Estimates for ideal, clean interfaces

ML-predicted r2SCAN+rVV10 predicts that Im-3m Nb(110) on P63mc CdSe(11-20) (remark: this method failed a lab check: work of separation) has an interfacial work of separation of 2.1 J/m².
ML-predicted r2SCAN+rVV10 predicts that P4/mmm MnPd(110) on Pbcn W2C(010) has an interfacial work of separation of 3.88 J/m².
ML-predicted r2SCAN+rVV10 gives cubic NbN(100) with a monoclinic Co₂Al₉(101) overlayer an interfacial work of separation of 2.25 J/m².
ML-predicted r2SCAN+rVV10 predicts that InSe(0001) [P6₃/mmc] with a trigonal Ti₃O(0001) overlayer (remark: this method failed a lab check: work of separation) has an interfacial work of separation of 2.52 J/m².